These calculated values have been blurred a little, so none is exact

With approximate DFT-HSE06, we obtain for the (O_i + S_O) complex in beta-gallia an E_c − ε(0/-2) of -0.13 eV.
Calculations on the (S_N + C_B) complex in c-boron nitride with approximate DFT-HSE06 (remark: C_B–S_N can rearrange into a lower defect) yield an E_c − ε(+2/+1) of 1.8 eV.
With approximate DFT-HSE06, we obtain for the (Hf_Zr + C_O) complex in monoclinic zirconium oxide an E_c − ε(+3/+1) of 1.84 eV.
Calculations on the (K_i + Hf_Si) complex in quartz (silicon dioxide) (#154) with approximate DFT-HSE06 (remark: the host may rearrange around Hf_Si–K_i(-1)) yield an E_c − ε(+1/-1) of 1.54 eV.